Output of a DFT surrogate for real and hypothetical materials:

| Compound | Space group | Functional | ħω_p [eV] |
|---|---|---|---|
| Pd2IrS4 | Imma | ML-r²SCAN | 2.47 |
| Ga3 Ir1 Ni5 Pd1 Ti2 | Amm2 | ML-r²SCAN | 2.53 |
| Ga3 Mg1 Pd2 Si1 Te4 | P4/nmm | ML-r2SCAN+rVV10 | 3.27 |
| Ba1 Nb4 Rh1 | Cmcm | ML-r²SCAN | 3.45 |
| Ca1 In9 Rh2 | P6/mmm | ML-r²SCAN | 3.36 |
| Ag1 Ga1 Ge1 Hf1 | P-4m2 | ML-r²SCAN | 5.27 |
| Ni2 Re7 Ti9 | Cmmm | ML-r²SCAN | 4.17 |
| In1 Nb4 S8 | F-43m | ML-r²SCAN | 1.16 |
| Ag2 Au2 Mg3 | P3 | ML-r²SCAN | 6.41 |
| Bi1 Cu1 Se3 Ti1 | Cmcm | ML-r²SCAN | 1.27 |
| Au1 Bi1 Ir1 Rh1 | F-43m | ML-r²SCAN | 4.27 |
| Ga1 Sb1 Tb3 | P21/m | ML-r2SCAN+rVV10 | 1.96 |
| Ba4LaYGa6Pt8 | Ima2 | ML-r²SCAN | 2.79 |
| MgAl4Rh4Au3 | C2/m | ML-r²SCAN | 4.78 |
| Ca2PtIn3 | P63/mmc | ML-r²SCAN | 3.65 |
| Ba1 Pt1 Sn3 | P21/m | ML-r²SCAN | 3.83 |
| Ca2Hf2Ge3B2 | Pmmm | ML-r²SCAN | 3.39 |
| Al1 Ba1 Ca2 Ga1 O2 | I-4m2 | ML-r²SCAN | 1.91 |
| Sr7NdGe12Pd4 | F-43m | ML-r²SCAN | 1.95 |
| Al10 Cr1 Pb3 Pd3 W1 | P3m1 | ML-r²SCAN | 3.36 |
| ZrTi2Fe9Ag3Pd4 | P21/m | ML-r²SCAN | 3.16 |
| B10 Ti1 | Fd-3m | ML-r²SCAN | 4.62 |
| Al1 Co1 Pt1 Zn1 | F-43m | ML-r²SCAN | 4.81 |
| ordered NbGa1.5Al1.5 | P-4m2 | ML-r²SCAN | 1.55 |
| Au4 Sr3 | Immm | ML-r²SCAN | 4.12 |
| Al8 Au1 Cu1 Ni6 | Pm | ML-r²SCAN | 5.70 |
| Ca1 Li2 V1 | Cmcm | ML-r²SCAN | 2.47 |
| Ca2 In5 Ni3 | P-4m2 | ML-r²SCAN | 4.36 |
| Pt3 Sc2 | Fdd2 | ML-r²SCAN | 2.69 |
| DyMg12 | I4/mmm | ML-r²SCAN | 4.49 |
| Ag1 Al3 Mg3 Si2 | P-62m | ML-r²SCAN | 4.05 |
| RhMn2 | I41/amd | ML-r²SCAN | 2.78 |